Estimates, from a fitted model

Columns: ML-estimated enthalpy of formation [eV per atom]; ML-estimated bulk modulus B [GPa]; ML-estimated room-temperature thermal conductivity [W/m·K]
AlPO3 -2.8, 57, 10.8
K8Cd2H3Cl15 -1.8, 16.5, 0.68
DyBe13Fe21Sn9 -0.14, 128, 7.7
VRu2 -0.13, 264, 22.9
CuC4S2I2 0.24, 15.6, 2.06
GeW -0.01, 227, 13.3
Sc6N5 -2.0, 191, 31.1
YAsSe4 (space group #2) -0.9, 36.6, 1.62
K2SO3 -2.0, 27.1, 1.45
Pd7Si2 -0.57, 177, 22.9
Sn0.98Cu0.02O2 -2.0, 210, 70
TlI3 (thallium triiodide) (space group #12) -0.35, 10.7, 0.461
Ge0.93Sn0.07O2 -1.9, 116, 19.3
BaPr6Sb2Pb12O25 -2.1, 55, 0.89
Lu0.97Er0.03H1.9 -0.74, 88, 45.6
Ga2SeO2 -1.8, 64, 5.8
CuSb2H12N2O8F2 -1.0, 27.0, 1.29
MnB3O8 -2.0, 34.3, 8.2
TlICl2 -0.68, 13.8, 0.52
BaLi2I2O7 -1.5, 35.6, 0.87
SrMn3I8 -1.0, 17.8, 0.81
LaHSe (space group #187) -1.7, 76, 3.54
K3Li(SO4)2 -2.1, 33.3, 1.36
LaIn5Ni2 -0.40, 81, 27.5